Estimated by a model fitted to DFT

Pm-3m CuAu3(111) on P-3m1 PtSe2(0001) by ML-predicted r2SCAN+rVV10 => work of separation W_sep 0.9 J m⁻²
Zn(0001) in contact with W5Si3(101) by ML-predicted r2SCAN+rVV10 (remark: this method has passed no lab check, and failed one on pairs that react) => work of separation W_sep 2.7 J m⁻²
α-W(100) on top of cubic BaS(100) by ML-predicted r2SCAN+rVV10 (remark: this method failed a lab check: work of separation) => work of separation W_sep 1.4 J m⁻²
Cmc21 Al4CO4(010) on Pbcn Rh2S3(100) by ML-predicted r2SCAN+rVV10 => work of separation W_sep 0.9 J m⁻²